Estimates for ideal, clean interfaces

| Formula | Theory | Remark | Work of separation [J/m²] |
|---|---|---|---|
| Sr(111) coating on Al-terminated Ti3AlC2(0001) | surrogate r²SCAN+rVV10 | this method has passed no lab check, and failed one on pairs that react | 1.6 |
| Fm-3m Ir2P(110) on Pm-3n Mo3Si(110) | surrogate r²SCAN+rVV10 | - | 5.09 |
| P21/m HfTe3(001) on P63/mmc Co(10-10) | surrogate r²SCAN+rVV10 | - | 1.62 |
| film of P6_3/mmc Ti2AlN(0001) on Cmcm Ta3N5(001) | surrogate r²SCAN+rVV10 | this method failed a lab check: work of separation | 4.77 |
| film of P6_3/mmc K3Bi(10-10) on I-42d AgInSe2(103) | surrogate r²SCAN+rVV10 | - | 0.79 |
| film of Fm-3m TiC(100) on Fm-3m TbTe(100) | surrogate r²SCAN+rVV10 | - | 1.25 |
| film of I-42d AgInS2(101) on F-43m ScNiBi(110) | surrogate r²SCAN+rVV10 | - | 1.54 |
| film of P6_3/mmc Ti2InN(0001) on P-4m2 InGaAs2(100) [zincblende (110)] | surrogate r²SCAN+rVV10 | this method failed a lab check: work of separation | 2.9 |